Estimated by a model fitted to DFT

IrSi (011) (Pnma) on an IrGe (001) (Pnma) substrate; ML-r²SCAN+rVV10; work of separation: 3.68 J/m²
PtCoO$_2$ (01$\bar{1}$2) (R$\bar{3}$m) on a ScAl$_3$ (100) (Pm$\bar{3}$m) substrate; ML-r²SCAN+rVV10; work of separation: 3.16 J/m²
TiC (100) (Fm$\bar{3}$m) on a BaSe (100) (Fm$\bar{3}$m) substrate; ML-r²SCAN+rVV10 (remark: this method failed a lab check: work of separation); work of separation: 0.52 J/m²
Na$_3$Sb (10$\bar{1}$0) (P6$_3$/mmc) on a KMgF$_3$ (100) (Pm$\bar{3}$m) substrate; ML-r²SCAN+rVV10; work of separation: 0.38 J/m²
SrHg (100) (Pm$\bar{3}$m) on a BaHCl (001) (P4/nmm) substrate; ML-r²SCAN+rVV10 (remark: this method failed a lab check: work of separation); work of separation: 0.3 J/m²
Ru$_5$Si$_3$ (010) (Pbam) on a TiTc (100) (Pm$\bar{3}$m) substrate; ML-r²SCAN+rVV10; work of separation: 5.14 J/m²
Li$_2$AgSb (110) (F$\bar{4}$3m) on a Cu$_2$GeSe$_3$ (010) (Cc) substrate; ML-r²SCAN+rVV10; work of separation: 0.99 J/m²
Tl (10$\bar{1}$1) (P6$_3$/mmc) on a Nb$_6$C$_5$ (11$\bar{1}$) (C2/m) substrate; ML-r²SCAN+rVV10; work of separation: 1.91 J/m²
BiGaO$_3$ (100) (Pcca) on a FeSi (100) (P2$_1$3) substrate; ML-r²SCAN+rVV10; work of separation: 1.84 J/m²
MoO$_3$ (100) (Pnma) on a KTbS$_2$ (10$\bar{1}$4) (R$\bar{3}$m) substrate; ML-r²SCAN+rVV10; work of separation: 0.44 J/m²
MoS$_2$ (0001) (P6$_3$/mmc) on a MgBr$_2$ (0001) (P$\bar{3}$m1) substrate; ML-r²SCAN+rVV10; work of separation: 0.21 J/m²
Zr$_5$Al$_3$C (10$\bar{1}$0) (P6$_3$/mcm) on a RuB$_2$ (110) (Pmmn) substrate; ML-r²SCAN+rVV10; work of separation: 3.83 J/m²
Mg (10$\bar{1}$0) (P6$_3$/mmc) on a MoB$_2$ (10$\bar{1}$4) (R$\bar{3}$m) substrate; ML-r²SCAN+rVV10; work of separation: 2.45 J/m²
interface between Ag (111) and ScN (001); ML-r²SCAN+rVV10 (remark: this method failed its lab check); work of separation: 1 J/m²
Cd (10$\bar{1}$1) (P6$_3$/mmc) on a CsH (100) (Fm$\bar{3}$m) substrate; ML-r²SCAN+rVV10 (remark: this method failed a lab check: work of separation); work of separation: 0.67 J/m²
Na (110) (Im$\bar{3}$m) on a Nb$_3$Se$_4$ (11$\bar{2}$0) (P6$_3$/m) substrate; ML-r²SCAN+rVV10; work of separation: 0.9 J/m²
Zr (0001) (P6$_3$/mmc) on a Ta$_2$C (0001) (P$\bar{3}$m1) substrate; ML-r²SCAN+rVV10; work of separation: 5.02 J/m²
interface between Ce (111) and VN (001); ML-r²SCAN+rVV10 (remark: this method has passed no lab check, and failed one on pairs that react); work of separation: 2.65 J/m²
R-3m LaCuO2(01-12) on Fdd2 Sr3As4(110); ML-r²SCAN+rVV10; work of separation: 0.86 J/m²
Cmc21 WP2(010) on Fm-3m PbS(100); ML-r²SCAN+rVV10 (remark: this method failed a lab check: work of separation); work of separation: 0.51 J/m²
Pm-3m FeNi3(100) on Fm-3m Pt(111); ML-r²SCAN+rVV10; work of separation: 5.29 J/m²
SrCaSi (001) (Pnma) on a Rb$_2$S (111) (Fm$\bar{3}$m) substrate; ML-r²SCAN+rVV10; work of separation: 0.44 J/m²
Ru(0001) on Li2O(110) (antifluorite structure); ML-r²SCAN+rVV10 (remark: this method failed a lab check: a work of adhesion's change between two substrates); work of separation: 1.4 J/m²
Rb$_2$TeCl$_6$ (111) (Fm$\bar{3}$m) on a CaI$_2$ (0001) (P$\bar{3}$m1) substrate; ML-r²SCAN+rVV10; work of separation: 0.16 J/m²
TmIn$_3$ (111) (Pm$\bar{3}$m) on a CuInTe$_2$ (103) (I$\bar{4}$2d) substrate; ML-r²SCAN+rVV10 (remark: this method failed a lab check: work of separation); work of separation: 1.11 J/m²
I4/mmm MoSi2(001) on Fm-3m YH2(111); ML-r²SCAN+rVV10; work of separation: 2.49 J/m²
Sn(100) on IrO2(100) (rutile structure); ML-r²SCAN+rVV10 (remark: this method has passed no lab check, and failed one on pairs that react); work of separation: 2.29 J/m²
ZrRh$_3$ (100) (Pm$\bar{3}$m) on a Hf$_3$Ge$_2$ (111) (P4/mbm) substrate; ML-r²SCAN+rVV10; work of separation: 5.08 J/m²
Ru (0001) (P6$_3$/mmc) on a CoF$_2$ (101) (P4$_2$/mnm) substrate; ML-r²SCAN+rVV10 (remark: this method failed a lab check: work of separation); work of separation: 1.27 J/m²
potassium hexachloroplatinate (111) on top of rhombohedral indium monoselenide (0001); ML-r²SCAN+rVV10; work of separation: 0.24 J/m²
AgGaTe$_2$ (110) (I$\bar{4}$2d) on a TlBiS$_2$ (10$\bar{1}$4) (R$\bar{3}$m) substrate; ML-r²SCAN+rVV10; work of separation: 0.52 J/m²
PrH$_2$ (111) (Fm$\bar{3}$m) on a RuB$_2$ (100) (Pmmn) substrate; ML-r²SCAN+rVV10; work of separation: 2.45 J/m²